Surrogate-model predictions

## 4H-SiC, interstitial N with the Sn_C substitutional defect as its nearest neighbour
ML-predicted HSE06 results
remark: shallow levels aren't counted
transition level above valence band (+1/0): 1.58 eV

## HfSiO4 [I41/amd], complex of an extra, interstitial Cl atom and a Mn atom at an interstitial site
estimated HSE06 results
remark: shallow levels aren't counted
ε(+4/+3) − E_V: 1.23 eV

## β-Ga2O3, nearest-neighbor pair of a Sb atom occupying a Ga site and La on the Ga site
ML-estimated HSE06 results
remark: shallow levels aren't counted
(+2/0) level measured from the valence band maximum: 3.37 eV

## anatase TiO2, nearest-neighbour configuration of an extra Cl atom between lattice sites and one Ca atom in place of a host Ti atom
surrogate HSE06 results
binding energy with pair and constituents neutral: 1.98 eV

## monoclinic HfO2, complex of C in place of one Hf atom and substitutional Li on the Hf sublattice
ML-estimated HSE06 results
binding energy for all-neutral constituents: 1.5 eV

## cuprite Cu2O, Cl_O-N_O complex
surrogate HSE06 results
remark: shallow levels aren't counted
ε(+1/0) − E_V: 0.26 eV

## rutile GeO2, interstitial Na atom with N occupying one O site as its nearest neighbour
ML-estimated HSE06 results
neutral-state association energy: 2.15 eV

## ZrO2 [P21/c], Fe migration by the vacancy mechanism, monoclinic, on Zr's site, paired with a vacancy of Zr, charge -3
ML-predicted r2SCAN results
migration barrier: 2.86 eV

## α-quartz SiO2, F atom at an interstitial site next to a K interstitial
ML-predicted HSE06 results
complex binding energy, F_i(0) + K_i(+1) → F_i–K_i(+1): 0.4 eV

## cubic scandium oxide, defect pair of substitutional lanthanum on the scandium site and a vanadium interstitial defect
estimated HSE06 results
pairing energy (isolated defects minus complex) for La_{Sc}⁰ + vanadium_{i}⁺ -> (La_{Sc}–vanadium_{i})⁺: 0.28 eV

## bulk 2H-MoS2, Br replacing a S atom next to Ge at a Mo site
ML-predicted HSE06 results
remark: shallow levels aren't counted
transition level above valence band (0/-1): 0.28 eV

## C [Fd-3m], interstitial gallium diffusion, diamond-cubic, charge -1
ML-r2SCAN results
long-range migration barrier: 3.59 eV